Estimated by a model fitted to DFT

Q: What does surrogate r2SCAN+rVV10 give for a film of Nb6C5(021) (C2/m) on BiOCl(001) (P4/nmm) (remark: this method failed a lab check: work of separation)?
A: The work of separation is 0.91 J/m2.

Q: What does surrogate r2SCAN+rVV10 give for a film of CuAu(110) (P4/mmm) on HfH2(101) (I4/mmm)?
A: The work of separation is 2.52 J/m2.

Q: What does surrogate r2SCAN+rVV10 give for P42/mnm TaO2(110) on P4/mmm MnIr(112)?
A: The work of separation is 2.08 J/m2.

Task: estimate the surrogate r2SCAN+rVV10 result for a film of FePt(001) (P4/mmm) on SrH2(001) (Pnma) (remark: this method failed a lab check: work of separation).
Answer: work of separation 1.64 J/m2

Task: estimate the surrogate r2SCAN+rVV10 result for a film of Pd2Si(0001) (P-62m) on TiW(110) (Fd-3m) [bcc (110)].
Answer: work of separation 3.97 J/m2

Task: estimate the surrogate r2SCAN+rVV10 result for a film of NbSi2(10-10) (P6_222) on La2O3(0001) (P-3m1) (remark: this method failed a lab check: work of separation).
Answer: work of separation 1.53 J/m2

Q: What does surrogate r2SCAN+rVV10 give for a film of TaSi2(10-10) (P6_422) on Mg2Sn(110) (Fm-3m) (remark: this method failed a lab check: work of separation)?
A: The work of separation is 1.86 J/m2.

Task: estimate the surrogate r2SCAN+rVV10 result for a film of Ca2AsI(10-14) (R-3m) on SnTe(100) (Fm-3m).
Answer: work of separation 0.89 J/m2

Task: estimate the surrogate r2SCAN+rVV10 result for a film of Pd(110) (Fm-3m) on Sb(01-15) (R-3m).
Answer: work of separation 3.19 J/m2

Task: estimate the surrogate r2SCAN+rVV10 result for a film of NbAs(101) (I4_1md) on WN(10-10) (P-6m2).
Answer: work of separation 1.78 J/m2

Task: estimate the surrogate r2SCAN+rVV10 result for a film of Y3Ge5(001) (Fdd2) on PbTiO3(100) (P4mm) (remark: this method failed a lab check: work of separation).
Answer: work of separation 1.2 J/m2

Q: What does surrogate r2SCAN+rVV10 give for a film of Pt2Si(100) (I4/mmm) on Ir3Si(001) (I4/mcm)?
A: The work of separation is 3.99 J/m2.

Task: estimate the surrogate r2SCAN+rVV10 result for a film of AlGaAs2(112) (P-4m2) [zincblende (110)] on AlInAs2(112) (P-4m2) [zincblende (110)].
Answer: work of separation 1.71 J/m2

Task: estimate the surrogate r2SCAN+rVV10 result for a film of Al(110) (Fm-3m) on NdB3O6(10-1) (C2/c) (remark: this method failed a lab check: work of separation).
Answer: work of separation 0.68 J/m2

Q: What does surrogate r2SCAN+rVV10 give for a film of CaO(100) (Fm-3m) on Tl2PtCl6(110) (Fm-3m)?
A: The work of separation is 0.38 J/m2.

Q: What does surrogate r2SCAN+rVV10 give for a film of Pt3Ge(211) (I4/mcm) on Tc(0001) (P6_3/mmc)?
A: The work of separation is 4.39 J/m2.

Task: estimate the surrogate r2SCAN+rVV10 result for a film of Ca2Si(100) (Pnma) on MgTiO3(0001) (R-3).
Answer: work of separation 1.83 J/m2

Q: What does surrogate r2SCAN+rVV10 give for a film of Pd(100) (Fm-3m) on CsAu(110) (Pm-3m) (remark: this method failed a lab check: work of separation)?
A: The work of separation is 1.52 J/m2.

Q: What does surrogate r2SCAN+rVV10 give for a film of ErMg(100) (Pm-3m) on CaSnO3(10-14) (R-3) (remark: this method failed a lab check: work of separation)?
A: The work of separation is 3.1 J/m2.

Task: estimate the surrogate r2SCAN+rVV10 result for Ca(111)/tungsten carbide-type MoC(10−10) (remark: this method has passed no lab check, and failed one on pairs that react).
Answer: work of separation 3.03 J/m2

Q: What does surrogate r2SCAN+rVV10 give for a film of TbHg(100) (Pm-3m) on Mg(0001) (P6_3/mmc)?
A: The work of separation is 1.65 J/m2.

Q: What does surrogate r2SCAN+rVV10 give for a film of Mg(0001) (P6_3/mmc) on Ru5Si3(010) (Pbam)?
A: The work of separation is 2.82 J/m2.

Q: What does surrogate r2SCAN+rVV10 give for a film of AlB2(10-12) (P6/mmm) on Na(100) (Im-3m)?
A: The work of separation is 1.37 J/m2.

Task: estimate the surrogate r2SCAN+rVV10 result for a film of HfC(100) (Fm-3m) on GeO2(01-11) (P3_121) (remark: this method failed a lab check: work of separation).
Answer: work of separation 1.87 J/m2

Q: What does surrogate r2SCAN+rVV10 give for Fm-3m TaN(100) on Fd-3m LaMg2(111)?
A: The work of separation is 2.15 J/m2.

Q: What does surrogate r2SCAN+rVV10 give for a film of ScB12(100) (Fm-3m) on K3AuO(100) (Pm-3m) (remark: this method failed a lab check: work of separation)?
A: The work of separation is 1.13 J/m2.

Q: What does surrogate r2SCAN+rVV10 give for CoAl(110)/Si3N4(0001) (β-silicon nitride type) (remark: this method failed its lab check)?
A: The work of separation is 2.27 J/m2.

Q: What does surrogate r2SCAN+rVV10 give for a film of CuAl2(101) (I4/mcm) on YH2(110) (Fm-3m)?
A: The work of separation is 1.66 J/m2.

Q: What does surrogate r2SCAN+rVV10 give for Imm2 Cu2SnTe3(121) on Fddd TiSi2(010)?
A: The work of separation is 1.52 J/m2.

Q: What does surrogate r2SCAN+rVV10 give for a film of Ir(100) (Fm-3m) on BaPd(111) (Cmcm)?
A: The work of separation is 2.95 J/m2.

Task: estimate the surrogate r2SCAN+rVV10 result for Pt(001)/rhombohedral trifluoride-type AlF3(11−20) (remark: this method failed a lab check: a work of adhesion's change between two substrates).
Answer: work of separation 0.28 J/m2

Task: estimate the surrogate r2SCAN+rVV10 result for a film of ZrH2(101) (I4/mmm) on Ga3PO7(11-20) (R3m) (remark: this method failed a lab check: work of separation).
Answer: work of separation 2.52 J/m2